# A fitted model's guesses for materials that may not exist (not simulated directly)

ML-r²SCAN run on monoclinic Fe3CuPdSc3 [Pc] (remark: probably metallic, and in good metals electrons carry most of the heat) finished: amorphous limit of the lattice thermal conductivity = 0.91 W/m-K
ML-r²SCAN run on hexagonal PdGdSb [P-62m] (remark: probably metallic, and in good metals electrons carry most of the heat) finished: amorphous limit of the lattice thermal conductivity = 0.570 W/m-K
ML-r²SCAN run on cubic AlRuFeZr [F-43m] finished: amorphous limit of the lattice thermal conductivity = 1.11 W/m-K
ML-r²SCAN run on orthorhombic TiAlLaBaO6 [Pmmm] finished: amorphous limit of the lattice thermal conductivity = 1.76 W/m-K
ML-r2SCAN+U+rVV10 run on monoclinic CoBaTeO6 [C2] finished: amorphous limit of the lattice thermal conductivity = 1.07 W/m-K
ML-r²SCAN run on tetragonal GeSr5Ga4 [P4/mmm] (remark: probably metallic, and in good metals electrons carry most of the heat) finished: amorphous limit of the lattice thermal conductivity = 0.488 W/m-K
ML-r²SCAN run on rhombohedral SnAlMo3Ni3 [R3] (remark: probably metallic, and in good metals electrons carry most of the heat) finished: amorphous limit of the lattice thermal conductivity = 1.16 W/m-K
ML-r2SCAN+rVV10 run on TeS2 [C2/c] finished: amorphous limit of the lattice thermal conductivity = 0.374 W/m-K
ML-r2SCAN+rVV10 run on orthorhombic CuLaBaPo2S [Cmcm] finished: amorphous limit of the lattice thermal conductivity = 0.404 W/m-K
ML-r²SCAN run on tetragonal MoMnCu6P8 [P-42m] (remark: probably metallic, and in good metals electrons carry most of the heat) finished: amorphous limit of the lattice thermal conductivity = 1.02 W/m-K
ML-r²SCAN run on orthorhombic La10Co3Ge4Ru3 [Cmmm] (remark: probably metallic, and in good metals electrons carry most of the heat) finished: amorphous limit of the lattice thermal conductivity = 0.488 W/m-K
ML-r²SCAN run on orthorhombic Pd2Ru3Nb3 [Pmmm] (remark: probably metallic, and in good metals electrons carry most of the heat) finished: amorphous limit of the lattice thermal conductivity = 1.06 W/m-K
ML-r2SCAN+rVV10 run on triclinic ordered Cs0.5Rb0.5SbS3 [P-1] finished: amorphous limit of the lattice thermal conductivity = 0.326 W/m-K
ML-r²SCAN run on cubic PaInRa2O6 [Fm-3m] finished: amorphous limit of the lattice thermal conductivity = 0.88 W/m-K
ML-r²SCAN run on triclinic ULi4O5 [P-1] finished: amorphous limit of the lattice thermal conductivity = 1.29 W/m-K
ML-r²SCAN run on CaAuCd2Ge [I4mm] (remark: probably metallic, and in good metals electrons carry most of the heat) finished: amorphous limit of the lattice thermal conductivity = 0.517 W/m-K
ML-r2SCAN+rVV10 run on orthorhombic Ba3P2Pb3S4 [Immm] finished: amorphous limit of the lattice thermal conductivity = 0.450 W/m-K
ML-r²SCAN run on tetragonal Pt4Mn [I4/m] (remark: probably metallic, and in good metals electrons carry most of the heat) finished: amorphous limit of the lattice thermal conductivity = 0.742 W/m-K
ML-r²SCAN run on rhombohedral CeLi7Fr8S8 [R32] finished: amorphous limit of the lattice thermal conductivity = 0.349 W/m-K
ML-r²SCAN run on Sr3TiIn [Cmcm] (remark: probably metallic, and in good metals electrons carry most of the heat) finished: amorphous limit of the lattice thermal conductivity = 0.361 W/m-K
ML-r²SCAN run on Zn2MoO4(TiO3) [P21] finished: amorphous limit of the lattice thermal conductivity = 1.11 W/m-K
ML-r²SCAN run on orthorhombic RhNbB3 [Cmcm] (remark: probably metallic, and in good metals electrons carry most of the heat) finished: amorphous limit of the lattice thermal conductivity = 2.15 W/m-K
ML-r2SCAN+rVV10 run on rhombohedral AgNiBa2 [R3m] (remark: probably metallic, and in good metals electrons carry most of the heat) finished: amorphous limit of the lattice thermal conductivity = 0.222 W/m-K
ML-r²SCAN run on orthorhombic PtAuRuNb [Pmmm] (remark: probably metallic, and in good metals electrons carry most of the heat) finished: amorphous limit of the lattice thermal conductivity = 0.93 W/m-K
ML-r²SCAN run on tetragonal ordered CuIn0.5Al1.5Pt2 [P-4m2] (remark: probably metallic, and in good metals electrons carry most of the heat) finished: amorphous limit of the lattice thermal conductivity = 0.768 W/m-K
ML-r²SCAN run on cubic InSn6Ta [Pm-3] (remark: probably metallic, and in good metals electrons carry most of the heat) finished: amorphous limit of the lattice thermal conductivity = 0.432 W/m-K
ML-r²SCAN run on LaVPd2In4 [Amm2] (remark: probably metallic, and in good metals electrons carry most of the heat) finished: amorphous limit of the lattice thermal conductivity = 0.576 W/m-K
ML-r²SCAN run on tetragonal Cu8Mg3Ca21Ge16O24 [P4mm] (remark: probably metallic, and in good metals electrons carry most of the heat) finished: amorphous limit of the lattice thermal conductivity = 1.20 W/m-K
ML-r²SCAN run on tetragonal Cu2TlS2 [I4/mmm] (remark: probably metallic, and in good metals electrons carry most of the heat) finished: amorphous limit of the lattice thermal conductivity = 0.513 W/m-K
ML-r²SCAN run on Fe9Co4Si16Os3 [Pc] (remark: probably metallic, and in good metals electrons carry most of the heat) finished: amorphous limit of the lattice thermal conductivity = 1.73 W/m-K
ML-r2SCAN+rVV10 run on SrLaZn2Bi4 [I4mm] (remark: probably metallic, and in good metals electrons carry most of the heat) finished: amorphous limit of the lattice thermal conductivity = 0.385 W/m-K
ML-r²SCAN run on orthorhombic Al2Ti3RaGe3O16 [C222_1] finished: amorphous limit of the lattice thermal conductivity = 1.48 W/m-K